crystal	symmetry	case	theory	remark	result
germanium monosulfide monolayer in contact with nickel disilicide (110)	-	-	ML-r2SCAN+rVV10 with HSE06 band edges	this method failed a lab check	electron barrier 1.22 eV
amorphous SiO2/HfO2 gate stack with 75% Mo–25% Pb oxide dipole layer	-	-	ML-DFT-r2SCAN	a learned potential made the glass; this method failed a lab check; the HfO2 is largely crystalline	threshold shift -0.473 V
C12H8N2O4S	C2/c, #15	-	ML-r2SCAN+rVV10	-	predicted band gap 2.08 eV
film of face-centered cubic platinum(100) on hexagonal silver cobalt oxide (10-12)	-	-	ML-r2SCAN+rVV10 with HSE06 band edges	this method failed a lab check	electron barrier 1.33 eV
melt-quenched amorphous Sb0.11S0.89	-	-	ML-r2SCAN+D3	a learned potential made the glass	formation energy 0.02 eV/atom
ZnIn2O4 (zinc indate)	Fd-3m, #227	temperature: 300	ML-DFT-r2SCAN	-	mean lattice thermal conductivity with one isotope of each element at 300 K by the Boltzmann equation in r2SCAN 19.0 W/(m K)
melt-quenched amorphous Si0.76Lu0.24O1.88	-	-	ML-DFT-r2SCAN	a learned potential made the glass	formation energy -2.98 eV/atom
Ca3WO6 (tricalcium tungstate)	R-3, #148	oxygen-site fluorine (F_O)	ML-r2SCAN with HSE06 band edges	further charges may be stable	transition level above valence band (+1/0) 3.83 eV
Y5Al2Zn5NiIr2Pd10	R-3m, #166	-	ML-DFT-r2SCAN	-	predicted band gap 0.00 eV
Y3MgN	Imma, #74	-	ML-DFT-r2SCAN	-	phonon-limited resistivity at 300 K 100 μΩ cm
bismuth telluride monolayer in contact with silver(100)	-	-	ML-r2SCAN+rVV10 with HSE06 band edges	this method failed a lab check	electron barrier -0.81 eV
PbCuScSe3	Cmcm, #63	-	ML-DFT-r2SCAN	-	energy of formation -1.07 eV/atom
CaYCuS3	Pnma	at 300 K	ML-DFT-r2SCAN	-	isotopically pure lattice thermal conductivity 2.20 W/(m K)
C6H4RbClO3	P21/c, #14	chlorine monovacancy (V_Cl)	ML-r2SCAN+rVV10 with HSE06 band edges	further charges may be stable	transition level above valence band (0/-1) 3.46 eV
melt-quenched amorphous Mg0.48Ti0.4Al0.12O1.46	-	-	ML-DFT-r2SCAN	a learned potential made the glass	formation energy -2.97 eV/atom
In2HfO5	Pbam, #55	(201) surface	ML-DFT-r2SCAN	-	surface energy 1.07 J/m2
Na4AlSe3	C2/m	neutral Al vacancy, Al-rich	ML-r2SCAN+rVV10	-	defect formation energy 2.48 eV
Sr7CaTa32O88	P312	-	ML-DFT-r2SCAN	-	mean lattice thermal conductivity with one isotope of each element at 300 K by the Boltzmann equation in r2SCAN 2.39 W/(m K)
orthorhombic Y3Ge4(001)/tetragonal copper zinc germanium selenide (001) interface	-	-	ML-r2SCAN+rVV10	this method failed a lab check	work of separation 1.54 J/m²
Na2SrMg(PO4)2	P21/c	-	ML-DFT-r2SCAN	-	hole mass 8.2 m_e
Gd2Ag2SeS3	Cm, #8	sulfur monovacancy (V_S), at the allowed chemical potentials that minimize its formation energy	ML-r2SCAN with HSE06 band edges	further charges may be stable	formation energy with Fermi level in mid gap 2.51 eV
Sr0.5Ca0.5SnO3/potassium niobate heterojunction on a (001) LaSc0.5In0.5O3 substrate	-	-	an ML model of a dielectric-dependent hybrid + spin-orbit coupling	this method failed a lab check	hole barrier from the first layer into the second -0.79 eV
Ti2Sn4Nb2O13	P1, #1	-	ML-DFT-r2SCAN	-	predicted band gap 1.44 eV
Ba3Mg	P4/mmm, #123	-	ML-DFT-r2SCAN	-	shear modulus 7.1 GPa